Estimated by a model fitted to DFT

[ML-HSE06] elemental silicon, substitutional Au neighboring interstitial Ni: binding energy (positive if they attract) (between neutral defects) = 0.64 eV